Estimates for ideal, clean interfaces

{"formula": "Nb₄N₅(100) with a cubic TaN(100) overlayer", "xc": "ML-estimated r2SCAN+rVV10", "ideal work of separation (W_sep) [J/m^2]": 2.51}
{"formula": "ZrTe₅(010) with a NiAs(101̄1) overlayer", "xc": "ML-estimated r2SCAN+rVV10", "ideal work of separation (W_sep) [J/m^2]": 0.68}
{"formula": "Nb(100) with a RuO₂(101) overlayer", "xc": "ML-estimated r2SCAN+rVV10", "ideal work of separation (W_sep) [J/m^2]": 4.9}
{"formula": "P(010) with a SiC(100) (F4̄3m) overlayer", "xc": "ML-estimated r2SCAN+rVV10", "ideal work of separation (W_sep) [J/m^2]": 2.47}
{"formula": "RbLuO₂(101̄4) with a P(010) overlayer", "xc": "ML-estimated r2SCAN+rVV10", "ideal work of separation (W_sep) [J/m^2]": 0.44}
{"formula": "hexagonal La(0001) with a Co₂Al₉(101) overlayer", "xc": "ML-estimated r2SCAN+rVV10", "ideal work of separation (W_sep) [J/m^2]": 2.79}
{"formula": "InSb(110) with a CdAs₂O₆(101̄1) overlayer", "xc": "ML-estimated r2SCAN+rVV10", "ideal work of separation (W_sep) [J/m^2]": 0.69}
{"formula": "Mg(0001) with a Ti₃InN(110) overlayer", "xc": "ML-estimated r2SCAN+rVV10", "ideal work of separation (W_sep) [J/m^2]": 2.15}
{"formula": "ZrGe(001) with a Pt₂Ge₃(100) overlayer", "xc": "ML-estimated r2SCAN+rVV10", "ideal work of separation (W_sep) [J/m^2]": 2.63}
{"formula": "BaCu₄S₃(010) with a Si(111) overlayer", "xc": "ML-estimated r2SCAN+rVV10", "ideal work of separation (W_sep) [J/m^2]": 0.68}
{"formula": "CoAl(110) with a PdAs₂(100) overlayer", "xc": "ML-estimated r2SCAN+rVV10", "ideal work of separation (W_sep) [J/m^2]": 2.37}
{"formula": "Pt₃Ge(211) with a Hf(0001) overlayer", "xc": "ML-estimated r2SCAN+rVV10", "ideal work of separation (W_sep) [J/m^2]": 5.21}
{"formula": "Y₂SiO₅(001) with a Cu(001) overlayer", "xc": "ML-estimated r2SCAN+rVV10", "remark": "this method failed a lab check: a work of adhesion's change between two substrates", "separation work [J/m^2]": 1.03}
{"formula": "ThNi₂(101̄1) with a MnPt(001) overlayer", "xc": "ML-estimated r2SCAN+rVV10", "ideal work of separation (W_sep) [J/m^2]": 3.54}
{"formula": "cubic CuI(110) with a Zr₂Se(110) overlayer", "xc": "ML-estimated r2SCAN+rVV10", "remark": "this method failed a lab check: work of separation", "ideal work of separation (W_sep) [J/m^2]": 1.62}
{"formula": "NdCd(110) with a Bi₄Se₃(0001) overlayer", "xc": "ML-estimated r2SCAN+rVV10", "ideal work of separation (W_sep) [J/m^2]": 1.72}
{"formula": "PtSe₂(0001) with a HfSi₂(010) overlayer", "xc": "ML-estimated r2SCAN+rVV10", "ideal work of separation (W_sep) [J/m^2]": 1.71}
{"formula": "LaSb(100) with a Sr₂Nb₅O₉(001) overlayer", "xc": "ML-estimated r2SCAN+rVV10", "ideal work of separation (W_sep) [J/m^2]": 0.87}
{"formula": "MgWO₄(1̄11) with a Pb(001) overlayer", "xc": "ML-estimated r2SCAN+rVV10", "remark": "this method failed a lab check: a work of adhesion's change between two substrates", "separation work [J/m^2]": 0.36}
{"formula": "IrSi(011) with a Cu(111) overlayer", "xc": "ML-estimated r2SCAN+rVV10", "remark": "this method has passed no lab check, and failed one on pairs that react", "separation work [J/m^2]": 3.15}
{"formula": "Nb₅N₆(0001) with a LaRu₂(111) overlayer", "xc": "ML-estimated r2SCAN+rVV10", "ideal work of separation (W_sep) [J/m^2]": 4.09}
{"formula": "P63/mmc MoSe2(0001) on P63mc CdS(10-10)", "xc": "ML-estimated r2SCAN+rVV10", "ideal work of separation (W_sep) [J/m^2]": 0.28}
{"formula": "Cr(100) with a V₅Si₃(100) overlayer", "xc": "ML-estimated r2SCAN+rVV10", "ideal work of separation (W_sep) [J/m^2]": 3.99}
{"formula": "YNiSb(110) with a TaGe₂(0001) overlayer", "xc": "ML-estimated r2SCAN+rVV10", "remark": "this method failed a lab check: work of separation", "ideal work of separation (W_sep) [J/m^2]": 2.45}
{"formula": "P6/mmm ThNi2(0001) on Fd-3m ScNi2(111)", "xc": "ML-estimated r2SCAN+rVV10", "ideal work of separation (W_sep) [J/m^2]": 3.94}
{"formula": "GaF₃(101̄4) with a Ta₃Al₂C(100) overlayer", "xc": "ML-estimated r2SCAN+rVV10", "remark": "this method failed a lab check: work of separation", "ideal work of separation (W_sep) [J/m^2]": 2.14}
{"formula": "Ta₄AlC₃(0001) with a RhTe(101̄0) overlayer", "xc": "ML-estimated r2SCAN+rVV10", "ideal work of separation (W_sep) [J/m^2]": 3.24}
{"formula": "I41md TaP(103) on Fm-3m Cu(100)", "xc": "ML-estimated r2SCAN+rVV10", "ideal work of separation (W_sep) [J/m^2]": 2.88}
{"formula": "I4/mmm In(110) on P6/mmm YSi2(10-10)", "xc": "ML-estimated r2SCAN+rVV10", "ideal work of separation (W_sep) [J/m^2]": 1.21}
{"formula": "Ba₃In₂O₆(001) with a Nb(110) overlayer", "xc": "ML-estimated r2SCAN+rVV10", "remark": "this method failed a lab check: work of separation", "ideal work of separation (W_sep) [J/m^2]": 1.65}
{"formula": "R-3m TlBiTe2(0001) on P42/mnm SnO2(110)", "xc": "ML-estimated r2SCAN+rVV10", "ideal work of separation (W_sep) [J/m^2]": 0.57}
{"formula": "F-43m InAs(100) on I-4 Cu2ZnGeTe4(001)", "xc": "ML-estimated r2SCAN+rVV10", "ideal work of separation (W_sep) [J/m^2]": 1.12}